{"compound": "MnTi3Mg4Nd2O14", "space_group": "P21, No. 4", "system": "temperature: 300", "method": "ML-r²SCAN", "direction-averaged phonon thermal conductivity of the isotopically pure crystal at 300 K from the Boltzmann transport equation with r2SCAN [W/mK]": 4}
{"compound": "Ti3Mg2Se8", "space_group": "P213, No. 198", "method": "ML-HSE06", "estimated band gap [eV]": 1.2}
{"compound": "NbK3Se4", "space_group": "Pnma, No. 62", "system": "Ba_{K} center, in the growth that favours it most", "method": "ML-r²SCAN+rVV10 with HSE06 band edges", "remark": "further charges may be stable", "formation energy with the Fermi level at midgap [eV]": 0.2}
{"compound": "TmY3Se3S3", "space_group": "P43212", "method": "ML-r²SCAN", "optical dielectric constant": 6.3}
{"compound": "CuAlZrS4", "space_group": "Imma", "system": "(101) surface", "method": "ML-r²SCAN+rVV10", "surface energy [J/m²]": 0.7}
{"compound": "BaCa2Zn2As4Pd2", "space_group": "R3m, No. 160", "method": "ML-HSE06", "estimated band gap [eV]": 0.0}
{"compound": "Ga2CdI8", "space_group": "C2/m, No. 12", "method": "ML-r²SCAN+rVV10", "remark": "without LO-TO splitting", "ω_max(Γ) [cm⁻¹]": 233}
{"compound": "Zn2Cd2SSe3", "space_group": "C2, No. 5", "method": "ML-r²SCAN+rVV10", "electron effective mass m* [m0]": 0.13}
{"compound": "AuSbS2", "space_group": "P3121, No. 152", "system": "temperature: 300", "method": "ML-r²SCAN", "direction-averaged phonon thermal conductivity of the isotopically pure crystal at 300 K from the Boltzmann transport equation with r2SCAN [W/mK]": 0.9}
{"compound": "C11H14N4 (01-3) surface", "space_group": "P-1, No. 2", "method": "ML-r²SCAN", "valence band maximum below the vacuum level [eV]": 5.2}
{"compound": "NbInSr2O6", "space_group": "Fm-3m, No. 225", "system": "In–Nb exchange defect, charge: 0", "method": "ML-r²SCAN", "formation energy of a close antisite pair [eV]": 0.9}
{"compound": "interface between TaB and GaN(000-1)", "method": "ML-r²SCAN with HSE06 band edges", "remark": "this method failed a lab check", "Φ_Bn [eV]": 0.2}
{"compound": "Zn20Ge2Si18AsN39", "space_group": "P1, No. 1", "method": "ML-r²SCAN", "r2SCAN high-frequency relative permittivity": 5.0}
{"compound": "Ba3Cu2Ag4", "space_group": "C2/m", "method": "ML-r²SCAN", "estimated band gap [eV]": 0.0}
{"compound": "Sn2Hf2As", "space_group": "R-3m, No. 166", "method": "ML-r²SCAN", "estimated band gap [eV]": 0.0}
{"compound": "Zn(10-10)/1L PdS2 contact", "method": "ML-r²SCAN+rVV10 with HSE06 band edges", "remark": "this method failed a lab check", "Φ_Bn [eV]": 0.5}
{"compound": "interface between PdCu3 and BAs(001)", "method": "ML-r²SCAN", "interfacial energy [J/m²]": 0.8}
{"compound": "Ta2C on Si(001), with segregated As", "method": "ML-r²SCAN", "interfacial energy [J/m²]": 1.2}
{"compound": "NdRbF4", "space_group": "P42/n, No. 86", "method": "ML-r²SCAN", "static k value": 8}
{"compound": "Ga0.0625In0.9375P/Ga0.5625In0.4375As heterojunction on a (001) InP substrate", "method": "ML-HSE06 with spin–orbit coupling", "remark": "this method failed a lab check", "valence band step from In0.4375Ga0.5625As to In0.9375Ga0.0625P [eV]": -0.4}
{"compound": "orthorhombic Ca2Si(011) with a cubic SrS(100) overlayer", "method": "ML-r²SCAN+rVV10 with HSE06 band edges", "valence band step from Ca2Si to SrS [eV]": -3.1}
{"compound": "tin monosulfide", "space_group": "C2/c, No. 15", "method": "ML-r²SCAN", "r2SCAN high-frequency relative permittivity": 12}
{"compound": "magnesium arsenide (01-12) surface", "space_group": "R-3c, No. 167", "system": "from the bulk band edges", "method": "ML-r²SCAN", "valence band maximum below the vacuum level [eV]": 4.8}
{"compound": "RbZn4Al3O9", "space_group": "P2/c, No. 13", "system": "Al–Zn exchange defect, charge: 0", "method": "ML-r²SCAN", "formation energy of a close antisite pair [eV]": 0.5}
{"compound": "amorphous Si95B5 oxynitride with 42% N", "method": "ML-r²SCAN+rVV10", "remark": "a learned potential made the glass", "elastic modulus [GPa]": 138}
{"compound": "In6SiGe3Se5S3", "space_group": "I213", "method": "ML-r²SCAN+rVV10", "electron effective mass m* [m0]": 0.3}
{"compound": "rhombohedral CdCN2(01-12) with a cubic InAs(110) overlayer, fit 2", "method": "ML-r²SCAN+rVV10 with HSE06 band edges", "valence band step from CdCN2 to InAs [eV]": 1.0}
{"compound": "2H-CoCuO2", "method": "ML-r²SCAN", "r2SCAN high-frequency relative permittivity": 9}
{"compound": "V2Al3Be", "space_group": "P4/mmm", "method": "ML-r²SCAN", "bulk modulus B_0 [GPa]": 120}
{"compound": "orthorhombic NbB(010)/tetragonal HgCdTe2(100) [zincblende (110)] interface", "method": "ML-r²SCAN+rVV10", "remark": "this method failed a lab check", "ideal work of separation [J/m²]": 2.5}
{"compound": "OsNiW2B2", "space_group": "Cmcm, No. 63", "method": "ML-r²SCAN", "estimated band gap [eV]": 0.0}
{"compound": "Nb2RuIr (110) surface", "space_group": "Pmc21, No. 26", "method": "ML-RPBE", "OH adsorption energy (RPBE) [eV]": -1.3}